ML estimates for possibly hypothetical materials:

Crystal; Space group; Theory; Direct absorption coefficient at 589 nm [per μm]
Ba2P3; P21/c; ML-r2SCAN+rVV10 shifted to the HSE06 gap; 17
CsMnIBr2; Amm2; ML-r2SCAN+rVV10 shifted to the HSE06 gap; 0
LaAgO2; P21/c; ML-r2SCAN+rVV10 shifted to the HSE06 gap; 0
Ho3GaO6; R-3; ML-r2SCAN shifted to the HSE06 gap; 0
Ra2InTaO6; Fm-3m; ML-r2SCAN shifted to the HSE06 gap; 0
C24H26I2CoN4O16; P-1; ML-r2SCAN+rVV10 shifted to the HSE06 gap; 0
K3NaFeF6; C2/m; ML-r2SCAN+U+rVV10 shifted to the HSE06 gap; 0
Sn4OSe3; Pmn21; ML-r2SCAN+rVV10 shifted to the HSE06 gap; 26
NaSrPuAgBr12; R-3; ML-r2SCAN+rVV10 shifted to the HSE06 gap; 12
AgPdF6; P-1; ML-r2SCAN shifted to the HSE06 gap; 0
RbAmO2(NO3); P-1; ML-r2SCAN shifted to the HSE06 gap; 0
Sr2CaTi3O9; P4/mmm; ML-r2SCAN+rVV10 shifted to the HSE06 gap; 0
GaGeSe; R-3m; ML-r2SCAN+rVV10 shifted to the HSE06 gap; 4
SbAsS3; P-1; ML-r2SCAN shifted to the HSE06 gap; 0
orthorhombic perovskite NaZnF3; -; ML-r2SCAN shifted to the HSE06 gap; 0
Sr3Bi2O6; P-1; ML-r2SCAN shifted to the HSE06 gap; 0